Approximate values from a learned model for possibly hypothetical materials

With ML-r2SCAN+rVV10 with HSE06 band edges, we obtain for P6<sub>3</sub>/mmc LiO(11-20) contacted by P6<sub>3</sub>/mmc Zr(0001) (remark: this method failed a lab check) an electron barrier of 1.24 eV. Calculations on substitutional C on the O site in InSiO<sub>3</sub> [P-31m, #162] with ML-HSE06 (remark: further charges may be stable) yield a transition level above valence band (0/-1) of 2.27 eV. With ML-HSE06 with spin–orbit coupling, we obtain for a ZnSe/In<sub>0.0625</sub>Al<sub>0.9375</sub>As<sub>0.9375</sub>P<sub>0.0625</sub> heterostructure, coherently strained to (001)-oriented GaAs<sub>0.9375</sub>P<sub>0.0625</sub> (remark: this method failed a lab check) an electron barrier from the first layer into the second of 0.11 eV. Calculations on amorphous Ge–Sb–Te (20 at.% Ge, 5 at.% Sb and 75 at.% Te) with ML-r2SCAN+rVV10 (remark: a learned potential made the glass) yield a density of 5.51 g/cm³. Calculations on BaSrYSbO6 [C2] with ML-r2SCAN (remark: without LO-TO splitting) yield a highest zone-center phonon frequency of 753 cm⁻¹. Calculations on Pb<sub>3</sub>MnO<sub>5</sub> [P2<sub>1</sub>, #4] with ML-r2SCAN (remark: without LO-TO splitting) yield a highest zone-center phonon frequency of 648 cm⁻¹. With ML-r2SCAN, we obtain for a stack with a mixed oxide of cerium (75%) and yttrium (25%) between amorphous SiO<sub>2</sub> and amorphous HfO<sub>2</sub> (remark: a learned potential made the glass; this method failed a lab check; the HfO2 is largely crystalline) a threshold shift of -0.459 V. With ML-HSE06, we obtain for ZnS<sub>2</sub>O<sub>7</sub> (zinc disulfate) [P-1, #2] an estimated band gap of 7.02 eV.